Estimates for ideal, clean interfaces

Formula; Theory; Remark; Ideal work of separation (W_sep) [J m⁻²]
film of P4/mbm Ta3B2(100) on Fm-3m Ni(110); ML-estimated r2SCAN+rVV10; -; 4.4
film of Im-3m Li(110) on Fm-3m Fe3Si(111); ML-estimated r2SCAN+rVV10; -; 2.2
film of I41md NbP(101) on Pnnm PtGe2(101); ML-estimated r2SCAN+rVV10; -; 2.5
film of I-42m NiSi3P4(100) on Pm-3m TlCl(100); ML-estimated r2SCAN+rVV10; -; 0.3
P63/mmc Ti(10-11) on Fm-3m LaN(100); ML-estimated r2SCAN+rVV10; this method failed a lab check: work of separation; 2.4
film of Pmc21 ScAlN2(100) [wurtzite (11-20)] on P3121 Se(10-10); ML-estimated r2SCAN+rVV10; -; 0.8
film of Fdd2 Y3Ge5(010) on R-3m As(0001); ML-estimated r2SCAN+rVV10; -; 0.7
film of P63/mcm Zr5Si3(0001) on P6/mmm LaCu2(10-11); ML-estimated r2SCAN+rVV10; -; 2.6
film of Fm-3m TaN(100) on I4/mmm Mn2Au(110); ML-estimated r2SCAN+rVV10; -; 2.2
film of P63/mmc Be(0001) on Cmcm LaRh(001); ML-estimated r2SCAN+rVV10; -; 2.6
film of Fm-3m Ni(110) on P63/mcm Hf5Si3(10-10); ML-estimated r2SCAN+rVV10; -; 4.3
P6/mmm YCu5(0001) on Pnnm FeAs2(010); ML-estimated r2SCAN+rVV10; this method failed a lab check: work of separation; 2.5
P63/mmc WB2(0001) on Cmc21 Ge2ON2(100); ML-estimated r2SCAN+rVV10; this method failed a lab check: work of separation; 3.7
Fm-3m Pd(110) on P63/mmc LaSeF(10-10); ML-estimated r2SCAN+rVV10; this method failed a lab check: work of separation; 0.7
film of Pm-3m MgAg(100) on Fm-3m ZrN(100); ML-estimated r2SCAN+rVV10; -; 2.2
film of Fm-3m Co2MnAl(100) on Pm-3m PrCd(110); ML-estimated r2SCAN+rVV10; -; 2.8